Properties predicted by machine learning for known or invented materials (not simulated directly):

a Ru (10-10) contact to single-layer SnS2 was studied in ML-r²SCAN+rVV10 with HSE06 band edges (remark: this method failed a lab check), where its n-type barrier height equals 0.83 eV.
Within ML-DFT-r2SCAN, B4NbTm (#51) is found to have a K0 of 225 GPa.
Within ML-DFT-r2SCAN, Ca4Sr5 (#139) is found to have a formation energy of 0.03 eV per atom.
Within ML-RPBE, the (212) surface of LaZrTaNbSb2 (P4/mmm) is found to have a RPBE adsorption energy of H of -1.00 eV.
Within ML-r²SCAN+rVV10, RbNa2TlNi2Br8 (Fmmm) is found to have a predicted energy gap of 1.46 eV.
Within ML-r²SCAN+U, InO6STa (#102) is found to have an elastic shear modulus of 36.4 GPa.
Within ML-DD-r²SCANH with spin-orbit coupling, Al3Na2P5 (#44) is found to have a predicted energy gap of 1.92 eV.
Within ML-r²SCAN+rVV10, AsAu3FrRb2Sb (#139) (300 K) is found to have a kL (no isotope scattering) of 0.46 W/(m·K).
Within ML-r²SCAN with HSE06 band edges, interstitial N in Mg2VN3 (Cmc21) (remark: further charges may be stable) is found to have an ε(0/-1) − Ev of 2.27 eV.
A dilute Ag impurity in Ir (#225) was studied in ML-DFT-r2SCAN, where its heat of solution with respect to the pure elemental solute equals 1.61 eV.
Ca3Ga9Ni2 (#71) was studied in ML-DFT-r2SCAN, where its elastic shear modulus equals 50 GPa.
Within ML-r²SCAN+rVV10, tellurium niobium oxide glass (Nb/(Te+Nb) = 0.42) (remark: a learned potential made the glass) is found to have a mass density (ρ) of 5.07 g cm⁻³.
Within ML-r²SCAN+U, the (01-11) face of Nb2O6Sr (#147) is found to have an ionization potential (IP) of 7.34 eV.
A neutral palladium monovacancy (V_Pd) in CaPd2Pt3 (#191) (Pd-rich limit) was studied in ML-DFT-r2SCAN, where its formation energy E_f equals 0.97 eV.
The (121) face of As2Pd3 (#72) was studied in ML-DFT-r2SCAN, where its work function equals 4.87 eV.
Cmcm SrSn(010) on Pna21 MgGeN2(010) was studied in ML-r²SCAN+rVV10 with HSE06 band edges (remark: this method failed a lab check), where its n-type barrier height equals 1.59 eV.
LuCuHfS4 (P-1) was studied in ML-DFT-r2SCAN, where its average electron effective mass equals 0.55 m₀.
A neutral magnesium monovacancy (V_Mg) in Ba5Mg5S6Se4 (#140) (Mg-rich limit) was studied in ML-DFT-r2SCAN, where its formation energy E_f equals 4.33 eV.
Within an ML model of the study of a defect (r²SCAN, against HSE06's band edges, with one trapped carrier's self-interaction removed), a lithium atom occupying a zinc lattice site (Li_Zn) in O9Ta2Zn4 (#165) (remark: further charges may be stable) is found to have an energy of formation of the defect with the Fermi energy at the gap centre, in the growth limit that favours it of -0.08 eV.
Oxygen vacancy (V_O) diffusion in CoMo3O8Pb (#12) (ion charge: -2, path: the easiest) was studied in ML-r²SCAN+rVV10 on a learned potential's paths, where its migration energy equals 0.82 eV.
Within ML-DFT-r2SCAN, CaSc3S4 (I4/mmm) is found to have a K0 of 95 GPa.
Within ML-DFT-PBEsol, the (331) face of ReRhTi2 (#225) is found to have a work function of 4.27 eV.
Sr2NbMoN5 (Cmc21) (at 300 K) was studied in ML-DFT-r2SCAN, where its kL (no isotope scattering) equals 4.1 W/(m·K).
Within ML-r²SCAN+rVV10, a Ta (110) contact to single-layer GaSe is found to have a work per unit area to rigidly separate the interface of 4.20 J m⁻².